Estimated by a model fitted to DFT

According to ML-predicted r2SCAN+rVV10, TaNi$_2$(001)/TbVO$_4$(110) (remark: this method failed a lab check: work of separation) has an interfacial work of separation of 1.64 J m-2. According to ML-predicted r2SCAN+rVV10, YPt$_3$(110)/AlF$_3$(11$\bar{2}$0) (remark: this method failed a lab check: work of separation) has an interfacial work of separation of 1.09 J m-2. According to ML-predicted r2SCAN+rVV10, SrPd$_2$(111)/Rh$_2$P(110) has an interfacial work of separation of 2.21 J m-2. At the ML-predicted r2SCAN+rVV10 level, Pm-3m VIr3(100) on P63/mmc Cd(0001) shows an interfacial work of separation of 3.19 J m-2.